{"compound": "Ca2Sn (dicalcium stannide)", "space_group": "P64", "system": "at 300 K", "method": "ML-r2SCAN", "lattice thermal diffusivity α_L [mm²/s]": 1.28}
{"compound": "Gd2EuAuO6", "space_group": "C2221", "method": "ML-r²SCAN shifted to the HSE06 gap", "birefringence in the long-wavelength limit": 0.136}